{"compound": "IrLa₆O₁₂", "space_group": "R3̄", "system": "(112̄0) surface, from the bulk band edges", "method": "ML-DFT (r2SCAN)", "ionization potential (IP) [eV]": 3.6}
{"compound": "RuAsO₄F", "space_group": "C2/c", "system": "(111) surface, from the bulk band edges", "method": "ML-hybrid DFT (HSE06)", "ionization potential (IP) [eV]": 8.7}
{"compound": "Ga₄Zn₃Al₂Ti₃O₁₈", "space_group": "P2", "system": "(001) surface, from the bulk band edges", "method": "ML-hybrid DFT (HSE06)", "ionization potential (IP) [eV]": 7.8}
{"compound": "InYSr₂Se₅", "space_group": "Cmc2₁", "system": "(010) surface, from the bulk band edges", "method": "ML-r2SCAN+rVV10", "ionization potential (IP) [eV]": 6.2}
{"compound": "AlRbCs₂F₆", "space_group": "R3̄m", "system": "(011̄2) surface, from the bulk band edges", "method": "ML-hybrid DFT (HSE06)", "ionization potential (IP) [eV]": 7.6}
{"compound": "Zr₁₅HfCa₁₆O₄₈", "space_group": "P1̄", "system": "(001) surface, from the bulk band edges", "method": "ML-DFT (r2SCAN)", "ionization potential (IP) [eV]": 5.6}
{"compound": "Tl₂LiKSe₂", "space_group": "Cm", "system": "(111) surface, from the bulk band edges", "method": "ML-DFT (r2SCAN)", "ionization potential (IP) [eV]": 3.9}
{"compound": "CdMg₂Sb₆", "space_group": "I4₁22", "system": "(101) surface, from the bulk band edges", "method": "ML-hybrid DFT (HSE06)", "ionization potential (IP) [eV]": 4.9}
{"compound": "SrMg₅O₆", "space_group": "C2/m", "system": "(010) surface, from the bulk band edges", "method": "ML-DFT (r2SCAN)", "ionization potential (IP) [eV]": 4.5}
{"compound": "CrVP₂O₈", "space_group": "P1", "system": "(111) surface, from the bulk band edges", "method": "ML-hybrid DFT (HSE06)", "ionization potential (IP) [eV]": 7.3}
{"compound": "Ca2Nb3O8", "space_group": "P1", "system": "(10-1) surface, from the bulk band edges", "method": "ML-r2SCAN+U", "ionization potential (IP) [eV]": 3.6}
{"compound": "In₈Ra₈O₁₉", "space_group": "Cm", "system": "(201̄) surface, from the bulk band edges", "method": "ML-hybrid DFT (HSE06)", "ionization potential (IP) [eV]": 4.3}
{"compound": "Ca₄As₂O₃S₆", "space_group": "Iba2", "system": "(010) surface, from the bulk band edges", "method": "ML-hybrid DFT (HSE06)", "ionization potential (IP) [eV]": 6.6}
{"compound": "Cs₂Sr₃Te₆Pb₂F₃₆", "space_group": "C2/c", "system": "(201̄) surface, from the bulk band edges", "method": "ML-r2SCAN+rVV10", "ionization potential (IP) [eV]": 7.8}
{"compound": "Cu2AlBSe4", "space_group": "P-1", "system": "(-111) surface, from the bulk band edges", "method": "ML-r2SCAN+rVV10", "ionization potential (IP) [eV]": 5.2}
{"compound": "InHo₃S₆", "space_group": "Cmc2₁", "system": "(110) surface, from the bulk band edges", "method": "ML-hybrid DFT (HSE06)", "remark": "4f levels left out", "ionization potential (IP) [eV]": 6.4}
{"compound": "AlBe₂CN", "space_group": "P6₃cm", "system": "(112̄0) surface, from the bulk band edges", "method": "ML-DFT (r2SCAN)", "ionization potential (IP) [eV]": 4.9}
{"compound": "BiCu₂O₆As", "space_group": "Pnma", "system": "(101) surface, from the bulk band edges", "method": "ML-hybrid DFT (HSE06)", "ionization potential (IP) [eV]": 6.8}
{"compound": "Zr₃La₆N₁₀", "space_group": "C2/m", "system": "(111) surface, from the bulk band edges", "method": "ML-DFT (r2SCAN)", "ionization potential (IP) [eV]": 2.9}
{"compound": "V₂O₅", "space_group": "C2/m", "system": "(001) surface, from the bulk band edges", "method": "ML-DFT (r2SCAN)", "ionization potential (IP) [eV]": 9.1}
{"compound": "Sr2ZrTi2O8", "space_group": "C2", "system": "(201) surface, from the bulk band edges", "method": "ML-DFT (r2SCAN)", "ionization potential (IP) [eV]": 6.3}
{"compound": "WZn₂CaN₄", "space_group": "Pbca", "system": "(010) surface, from the bulk band edges", "method": "ML-hybrid DFT (HSE06)", "ionization potential (IP) [eV]": 5.3}
{"compound": "SnCa₃Se₄", "space_group": "Pm3̄m", "system": "(221) surface, from the bulk band edges", "method": "ML-hybrid DFT (HSE06)", "ionization potential (IP) [eV]": 3.6}
{"compound": "AgYS2", "space_group": "R-3m", "system": "(10-14) surface, from the bulk band edges", "method": "ML-hybrid DFT (HSE06)", "ionization potential (IP) [eV]": 5.8}
{"compound": "BeAlGeO₅H", "space_group": "P2₁/c", "system": "(010) surface, from the bulk band edges", "method": "ML-DFT (r2SCAN)", "ionization potential (IP) [eV]": 7.4}
{"compound": "C₆H₈CdI₂As₄", "space_group": "C2/c", "system": "(001) surface, from the bulk band edges", "method": "ML-hybrid DFT (HSE06)", "ionization potential (IP) [eV]": 5.4}
{"compound": "ThSiSeS₃", "space_group": "C2", "system": "(111) surface, from the bulk band edges", "method": "ML-hybrid DFT (HSE06)", "ionization potential (IP) [eV]": 6.6}
{"compound": "TiMg₂O₄", "space_group": "Pnma", "system": "(031) surface, from the bulk band edges", "method": "ML-hybrid DFT (HSE06)", "ionization potential (IP) [eV]": 8.5}
{"compound": "VBiO₄", "space_group": "C2/c", "system": "(111̄) surface, from the bulk band edges", "method": "ML-DFT (r2SCAN)", "ionization potential (IP) [eV]": 6.1}
{"compound": "PbTlRbO₃", "space_group": "P2₁/m", "system": "(001) surface, from the bulk band edges", "method": "ML-DFT (r2SCAN)", "ionization potential (IP) [eV]": 4.3}
{"compound": "YSiO₂N", "space_group": "P4₂/mnm", "system": "(110) surface, from the bulk band edges", "method": "ML-DFT (r2SCAN)", "ionization potential (IP) [eV]": 5.6}
{"compound": "Mo₂Li₂Se₇", "space_group": "P1̄", "system": "(001) surface, from the bulk band edges", "method": "ML-hybrid DFT (HSE06)", "ionization potential (IP) [eV]": 5.7}